## PbBrF (001) deposited on Gd3BiO3 (100)
ML-r2SCAN+rVV10 with HSE06 band edges results
remark: 4f levels left out
valence band lineup (film measured from the substrate): -4.12 eV

## PbZrO3 (001) deposited on GaP (110)
ML-r2SCAN+rVV10 with HSE06 band edges results
valence band lineup (film measured from the substrate): -1.66 eV

## La2SiO5 (100) deposited on CrN (100)
ML-r2SCAN+rVV10 with HSE06 band edges results
valence band lineup (film measured from the substrate): -2.82 eV

## rhombohedral InSe (0001) deposited on Mg3Nb6O11 (10-10), fit 2
ML-r2SCAN+rVV10 with HSE06 band edges results
valence band lineup (film measured from the substrate): -0.35 eV

## GdScO3 (001) deposited on RbO (001)
ML-r2SCAN+rVV10 with HSE06 band edges results
remark: 4f levels left out
valence band lineup (film measured from the substrate): -3.82 eV

## CaPtO3 (010) deposited on SrTiO3 (100)
ML-r2SCAN+rVV10 with HSE06 band edges results
valence band lineup (film measured from the substrate): 0.62 eV

## GaS (0001) deposited on rhombohedral Ga2O3 (01-12)
ML-r2SCAN+rVV10 with HSE06 band edges results
valence band lineup (film measured from the substrate): 1.75 eV

## P42/mnm GeO2(100) on P42/mnm ZnSb2O6(100)
ML-r2SCAN+rVV10 with HSE06 band edges results
valence band lineup (film measured from the substrate): 0.33 eV

## Cs2PtC2 (11-20) deposited on HfO2 (001) (Pbca)
ML-r2SCAN+rVV10 with HSE06 band edges results
valence band lineup (film measured from the substrate): 4.36 eV

## KH (100) deposited on hexagonal MoTe2 (0001), fit 2
ML-r2SCAN+rVV10 with HSE06 band edges results
valence band lineup (film measured from the substrate): 0.06 eV

## KF (100) deposited on MgSe (100)
ML-r2SCAN+rVV10 with HSE06 band edges results
valence band lineup (film measured from the substrate): -5.11 eV

## cubic CdSe (110) deposited on Rb2O (110)
ML-r2SCAN+rVV10 with HSE06 band edges results
valence band lineup (film measured from the substrate): -0.70 eV

## KO (010) deposited on SrCaGe (001)
ML-r2SCAN+rVV10 with HSE06 band edges results
valence band lineup (film measured from the substrate): -3.13 eV

## trigonal SiO2 (10-10) deposited on InGaSb2 (100) [zincblende (110)]
ML-r2SCAN+rVV10 with HSE06 band edges results
valence band lineup (film measured from the substrate): -4.19 eV

## RbF (100) deposited on Ba3W2O9 (11-23)
ML-r2SCAN+rVV10 with HSE06 band edges results
valence band lineup (film measured from the substrate): -1.53 eV

## K2SO4 (100) deposited on Ca3WO6 (10-1)
ML-r2SCAN+rVV10 with HSE06 band edges results
valence band lineup (film measured from the substrate): -1.21 eV